Approximate values: calculated results with some random noise added.

For F as an interstitial at the interface of In0.25Ga0.75N on GaN(0001) (0.95×10¹⁴ per cm²), we find the approximate r2SCAN dopant energy at the interface relative to that in bulk GaN to be about -0.6 eV.
For a Σ19(331) grain boundary in Cu with S in hole 1 and S in hole 2, in a 2-fold cell, approximate LDA (Quantum ESPRESSO, on a learned potential's structure) gives the ΔE_seg per defect as about -0.67 eV.
The approximate HSE06 value of the metastable (+/0) level's depth below the conduction band minimum for a Zr-on-Si substitution neighboring an O vacancy in α-quartz silica (P3_221) is 5.31 eV.
For a F-on-O substitution neighboring a La-on-Zr substitution in zircon-type ZrSiO4, the (+/0) level relative to the valence band maximum expected from approximate PBE0 is 0.33 eV.
The approximate r2SCAN+rVV10 with HSE06 band edges prediction for the ΔE_v (ZrO2 relative to HfO2) of P42/nmc ZrO2(001) on Pca21 HfO2(100) is about 0.16 eV.
According to approximate PBE0, the (4+/3+) level relative to the valence band maximum for N on O's site next to N on O's site in alpha-Al2O3 (R-3c) (remark: N_O–N_O(+4) may not be converged; the host may rearrange around N_O–N_O(+3); the host may rearrange around N_O–N_O(+4)) equals 1.3 eV.
Property: energy change on segregation from the bulk; system: Si-site Sb at the junction of amorphous Ti0.62Si0.38 with Si (sample no. 2, layer 2, site no. 4, local environment: 1 Ti, 4 Si); approximate HSE06+SOC value: about -0.71 eV.
As for monolayer MgI2 stacked on monolayer MoxW1−xSe2 (x = 0.5) (remark: this method failed a lab check: barrier for holes), the ΔE_v (Mo0.5W0.5Se2 relative to MgI2) with approximate r2SCAN+rVV10 with HSE06 band edges comes out at about 1.77 eV.
For the Au/ZnO(10-10) contact (remark: this method failed its lab check), we find the approximate r2SCAN with HSE06 band edges Schottky barrier height for holes to be 2.1 eV.
At the approximate r2SCAN level, the 3D migration energy E_m (upper bound) for Co_i diffusion in monoclinic hafnium oxide (net charge 0, unpaired electrons: 1) is 3.08 eV.
Checked the approximate r2SCAN vacancy formation energy E_f for vacancy-assisted diffusion of substitutional Sn on Ti sites in hcp titanium and got about 1.99 eV.
Density functional theory with approximate r2SCAN puts the highest saddle-point energy for solute jumps for vacancy-assisted diffusion of substitutional Pd on Ta sites in rocksalt tantalum carbide (remark: The lowest form has the vacancy as far from the guest as the definition allows, so they may repel, and be kept together only by the definition) at about 0.9 eV.
Modelling Ni_i diffusion in corundum alumina (net charge 0) with approximate r2SCAN, one finds that the ΔE_m for 3D migration is about 1.3 eV.
Going by approximate HSE06, the ΔE_m for 3D migration for Sb_i diffusion in ordered zincblende SiGe (singly positive) (remark: In r2SCAN a form with the displaced host atom further from the guest, or the host further rearranged, lies up to 0.2 eV below the lowest compact form; In r2SCAN the search met a form with two or more host atoms on other elements' sites, 1.3 eV under the path's top) should be about 1.38 eV.
Next is As_i diffusion in garnet YAG (singly negative) (remark: In r2SCAN a form with the displaced host atom further from the guest, or the host further rearranged, lies up to 0.4 eV below the lowest compact form; The lowest form's or the saddle's largest moves, in the smaller cell and then in HSE06, add up to over 0.8 Å, so HSE06's value is less sure), where approximate HSE06 puts the ΔE_m for 3D migration at 0.99 eV.
As for vacancy-assisted diffusion of substitutional Ta on Cu sites in copper (Cu), the diffusional activation energy with approximate r2SCAN comes out at 2.23 eV.
Approximate HSE06+SOC energy change on segregation from the bulk for As_Si at the a-Ti0.50(Si,Ge)0.50/Si0.5Ge0.5 contact (sample 9, plane 4, site 2, neighbours: 1 Ge, 3 Si): about -0.2 eV.
